## TiTe2/ML Sb2Te3
ML-r2SCAN+rVV10 with HSE06 band edges results
remark: this method failed a lab check
electron barrier height: 0.39 eV

## VAu5O4 (No. 35)
ML-HSE06 hybrid DFT results
estimated bandgap: 0.32 eV

## ZnSrAsF (No. 129), O substituting for As, in the growth that favours it most
ML-r2SCAN with HSE06 band edges results
remark: further charges may be stable
defect formation energy at mid-gap: 1.88 eV

## Mg2Cd2TeSe3 (C2), In on Cd's site
ML-HSE06 hybrid DFT results
remark: further charges may be stable
(+/0) CTL above the VBM: 2.32 eV